# Machine-learning estimates for real and hypothetical materials

ML-DFT-r2SCAN run on Ca3CdO4 (space group Imm2), (001) surface finished: surface energy γ = 0.82 J/m2
ML-DFT-r2SCAN run on crystalline Ir3Ta on an amorphous SiO2 substrate (remark: a learned potential made the glass; this method failed a lab check) finished: gate electrode EWF = 4.70 eV
ML-DFT-r2SCAN run on orthorhombic Sc-Rh-Ag-Au compound ScRhAgAu (space group Pmmm), (102) face finished: energy of adsorption of H2O (r²SCAN meta-GGA) = -0.88 eV
ML-DFT-r2SCAN run on Rh, Y in dilute solid solution finished: heat of solution ΔH_sol from the pure element = -1.12 eV